Estimates for ideal, clean interfaces

We ran ML-estimated r²SCAN+rVV10 on beryllium silicon nitride (010) [Pna2_1]/AgScSe2(10-12) [P-3m1] and found that its work per unit area to separate the interface into two free surfaces is 0.86 J/m².